crystal & symmetry & system & method & remark & result \\
\hline
Zn impurity in Mo at T = 800 K & - & - & ML-r2SCAN meta-GGA & - & free energy of segregation to grain boundaries -0.54 eV \\
monoclinic TlCr2FeP4O16 & C2/c, No. 15 & - & ML-r2SCAN+U & - & shear modulus 59 GPa \\
monoclinic Cs3Rb2Li3AgSb3 & Cm, No. 8 & T/K = 300 & ML-r2SCAN+rVV10 & - & isotopically pure lattice thermal conductivity 0.57 W/(m K) \\
tetragonal Ba3Sc2O7 & I4/mmm, No. 139 & - & ML-r2SCAN meta-GGA & without LO-TO splitting & top optical phonon 555 cm⁻¹ \\
monoclinic Y2CuSe4 & P21/c, No. 14 & - & ML-r2SCAN meta-GGA & - & static permittivity 20.3 \\
amorphous (GeO2)0.444(Nb2O5)0.176(Ta2O5)0.131(HfO2)0.248 & - & - & ML-r2SCAN with HSE06's shift & a learned potential made the glass; this method failed a lab check & estimated Tauc gap 4.58 eV \\
LaYSc2O6 & Pmn21 & (010) surface & ML-r2SCAN meta-GGA & - & ionization potential 5.76 eV \\
monoclinic NiHf2S4 & Cm, No. 8 & - & ML-r2SCAN meta-GGA & - & hole mass 0.63 m_e \\
monoclinic Cs2HgZn4SnSe8 & C2/c, No. 15 & - & ML-r2SCAN+rVV10 & - & shear modulus 15.9 GPa \\
orthorhombic Hf2IrPt5 & Pbam, No. 55 & - & ML-r2SCAN meta-GGA & - & plasma frequency 3.47 eV \\
orthorhombic CoBr2Cl & Cmcm, No. 63 & - & ML-r2SCAN+rVV10 & - & hole mass 1.77 m_e \\
NiHgAs4SeS9 & Pmmn & - & ML-HSE06 hybrid DFT & - & estimated band gap 1.59 eV \\
amorphous La2O3–Bi2O3 (64 mol% La2O3, 36 mol% Bi2O3) & - & - & ML-r2SCAN+rVV10 & a learned potential made the glass & density 6.93 g/cm³ \\
Ba3Mn6Al5Ga5 & I222 & - & ML-r2SCAN meta-GGA & - & plasma frequency 1.81 eV \\
monoclinic NaLaI4 & C2/m, No. 12 & - & ML-r2SCAN+rVV10 & - & mean electron mass 1.55 electron masses \\
amorphous Zr61Ta24Ti11Lu4 oxide & - & - & ML-r2SCAN+rVV10 & a learned potential made the glass & Young's modulus 125 GPa \\